# Values estimated by a neural network (not simulated directly)

## ordered Ba<sub>0.5</sub>Sr<sub>0.5</sub>Te (P4/mmm), point defect V<sub>Te</sub>
ML-HSE06 results
remark: further charges may be stable
transition level above valence band (0/-1): 2.8 eV

## Ca<sub>5</sub>Al<sub>2</sub>As<sub>6</sub> (Pbam), point defect Si<sub>As</sub>
ML-r²SCAN with HSE06 band edges results
remark: further charges may be stable
transition level above valence band (0/-1): 0.4 eV

## moskvinite-(Y) (KNa<sub>2</sub>YSi<sub>6</sub>O<sub>15</sub>), point defect Al<sub>Si</sub>
ML-DD-RSH-CAM results
remark: further charges may be stable
transition level above valence band (0/-1): 3.6 eV

## Rb2Li14Pb3O14 (Immm), F on O's site
ML-HSE06 results
remark: further charges may be stable
transition level above valence band (0/-1): 2.9 eV

## pirquitasite (Ag<sub>2</sub>ZnSnS<sub>4</sub>) (I-4), point defect Cr<sub>S</sub>
ML-HSE06 results
remark: further charges may be stable
transition level above valence band (0/-1): 1.4 eV

## BaSi<sub>7</sub>P<sub>10</sub> (P1), point defect Sc<sub>Si</sub>
ML-HSE06 results
remark: further charges may be stable
transition level above valence band (0/-1): 0.4 eV

## Sc<sub>2</sub>(SeO<sub>3</sub>)<sub>2</sub>(SeO<sub>4</sub>) (P2<sub>1</sub>/c), point defect Cl<sub>O</sub>
ML-HSE06 results
remark: further charges may be stable
transition level above valence band (0/-1): 3.5 eV

## ordered TiPtSn<sub>0.5</sub>Si<sub>0.5</sub> (Pm), point defect Al<sub>Si</sub>
ML-HSE06 results
remark: further charges may be stable
transition level above valence band (0/-1): 0.0 eV

## K<sub>12</sub>PbTi<sub>11</sub>S<sub>30</sub> (P1), point defect N<sub>S</sub>
ML-r²SCAN+rVV10 with HSE06 band edges results
remark: further charges may be stable
transition level above valence band (0/-1): 0.6 eV

## Bi<sub>6</sub>ZnO<sub>7</sub>(PO<sub>4</sub>)<sub>2</sub> (C2), point defect N<sub>O</sub>
ML-HSE06 results
remark: further charges may be stable
transition level above valence band (0/-1): 1.3 eV

## Na2SiO2(OH)2·4H2O (P-1), Cu on Si's site
ML-r²SCAN+rVV10 with HSE06 band edges results
remark: further charges may be stable
transition level above valence band (0/-1): 2.8 eV

## Ti<sub>2</sub>RhIrAs<sub>2</sub> (Pm), point defect Mn<sub>As</sub>
ML-r²SCAN with HSE06 band edges results
remark: further charges may be stable
transition level above valence band (0/-1): 0.5 eV

## Sb<sub>2</sub>Se<sub>3</sub> (C2/m), point defect N<sub>Se</sub>
ML-HSE06 results
remark: further charges may be stable
transition level above valence band (0/-1): 0.0 eV

## InP (P63mc), Mg on In's site
ML-r²SCAN+rVV10 with HSE06 band edges results
remark: further charges may be stable
transition level above valence band (0/-1): 0.0 eV

## PdAl31O48 (R3), interstitial Pd
ML-DD-RSH-CAM results
remark: further charges may be stable
transition level above valence band (0/-1): 4.3 eV

## Hf<sub>2</sub>(CN<sub>2</sub>)N<sub>2</sub> (P-3m1), point defect Ni<sub>Hf</sub>
ML-r²SCAN with HSE06 band edges results
remark: further charges may be stable
transition level above valence band (0/-1): 0.9 eV

## CaPdF<sub>4</sub> (I4/mcm), point defect F<sub>i</sub>
ML-HSE06 results
remark: further charges may be stable
transition level above valence band (0/-1): 1.3 eV

## Ba<sub>5</sub>Pt<sub>2</sub>O<sub>9</sub> (P321), point defect H<sub>i</sub>
ML-DD-RSH-CAM results
remark: further charges may be stable
transition level above valence band (0/-1): 3.0 eV

## Al<sub>4</sub>CO<sub>4</sub> (Cmc2<sub>1</sub>), point defect N<sub>C</sub>
ML-DD-RSH-CAM results
remark: further charges may be stable
transition level above valence band (0/-1): 6.3 eV

## Ga3AlAs4 (P-43m), Mg on Ga's site
ML-HSE06 results
remark: further charges may be stable
transition level above valence band (0/-1): 0.0 eV

## Ba<sub>3</sub>Al<sub>3</sub>As<sub>5</sub> (R-3c), point defect K<sub>Ba</sub>
ML-r²SCAN+rVV10 with HSE06 band edges results
remark: further charges may be stable
transition level above valence band (0/-1): 0.1 eV

## Zr<sub>3</sub>SiO<sub>8</sub> (I-42m), point defect V<sub>O</sub>
ML-DD-RSH-CAM results
remark: further charges may be stable
transition level above valence band (0/-1): 5.9 eV

## YPd2F11 (I4/mcm), Y on F's site
ML-HSE06 results
remark: further charges may be stable
transition level above valence band (0/-1): 3.1 eV

## PuB2Se6 (Cmce), P on Se's site
ML-HSE06 results
remark: further charges may be stable
transition level above valence band (0/-1): 0.9 eV

## Zn<sub>3</sub>Se<sub>2</sub>S (Cc), point defect Sb<sub>Se</sub>
ML-r²SCAN with HSE06 band edges results
remark: further charges may be stable
transition level above valence band (0/-1): 1.0 eV

## C<sub>18</sub>H<sub>32</sub>CdN<sub>6</sub>O<sub>8</sub> (C2), point defect Cl<sub>O</sub>
ML-r²SCAN+rVV10 with HSE06 band edges results
remark: further charges may be stable
transition level above valence band (0/-1): 4.5 eV

## Zn10P6W2N20O (I-43m), O on Zn's site
ML-DD-RSH-CAM results
remark: further charges may be stable
transition level above valence band (0/-1): 2.2 eV

## Li<sub>4</sub>Mg<sub>2</sub>Ti<sub>2</sub>Al<sub>2</sub>SnO<sub>13</sub> (Cc), point defect Cr<sub>Li</sub>
ML-HSE06 results
remark: further charges may be stable
transition level above valence band (0/-1): 4.5 eV

## BaZn<sub>2</sub>Ge<sub>2</sub>O<sub>7</sub> (Cmcm), point defect V<sub>Zn</sub>
ML-HSE06 results
remark: further charges may be stable
transition level above valence band (0/-1): 1.3 eV

## Y<sub>4</sub>Zr<sub>3</sub>O<sub>12</sub> (C2/m), point defect V<sub>Zr</sub>
ML-HSE06 results
remark: further charges may be stable
transition level above valence band (0/-1): 1.6 eV

## MgB<sub>9</sub>N (R-3m), point defect Si<sub>N</sub>
ML-HSE06 results
remark: further charges may be stable
transition level above valence band (0/-1): 2.1 eV

## Ca<sub>4</sub>Si<sub>2</sub>O<sub>7</sub>F<sub>2</sub> (P2<sub>1</sub>/c), point defect N<sub>O</sub>
ML-DD-RSH-CAM results
remark: further charges may be stable
transition level above valence band (0/-1): 4.3 eV